Machine-learning estimates, not calculations

Pm-3m SrHg(110) on Immm K2PtS2(011); estimated r2SCAN+rVV10 (remark: this method failed a lab check: work of separation); work of separation W_sep 0.54 J m-2
TiAl (101) bonded to MoSi-terminated Mo3Si (001); estimated r2SCAN+rVV10 (remark: this method has passed no lab check, and failed one on pairs that react); work of separation W_sep 3.8 J m-2
B2 VTc (100)/pyrochlore La2Sn2O7 (100) stack; estimated r2SCAN+rVV10 (remark: this method failed a lab check: work of separation); work of separation W_sep 3.1 J m-2
Pm-3m MgPd(110) on F-43m InAs(100); estimated r2SCAN+rVV10 (remark: this method failed a lab check: work of separation); work of separation W_sep 1.84 J m-2
cubic ZrRh3 (100)/rhombohedral PtTe (0001) stack; estimated r2SCAN+rVV10; work of separation W_sep 2.39 J m-2
cubic HfC (100)/hexagonal PrBr3 (11-20) stack; estimated r2SCAN+rVV10 (remark: this method failed a lab check: work of separation); work of separation W_sep 0.33 J m-2
Fm-3m Al(110) on Pm-3m SrTiO3(110); estimated r2SCAN+rVV10 (remark: this method failed a lab check: work of separation); work of separation W_sep 1.63 J m-2
cubic YN (100)/orthorhombic BaZnF4 (010) stack; estimated r2SCAN+rVV10; work of separation W_sep 0.62 J m-2